Output of a DFT surrogate for possibly hypothetical materials (not calculations).

VW3 on an a-HfO2 substrate / ML-r2SCAN (remark: a learned potential made the glass; this method failed a lab check) / effective work function: 3.83 eV
GaBr(010) [Cmcm] with a LaRu2(110) [Fd-3m] overlayer / ML-r²SCAN+rVV10 with HSE06 band edges (remark: this method failed a lab check) / electron barrier: 0.86 eV
GaSeCl(010) surface (Pca21) / ML-r²SCAN+rVV10 / ionization energy: 7.66 eV
K2Na10Sb2Mo2Se21 (Cmc21) / ML-HSE06 / estimated band gap: 1.63 eV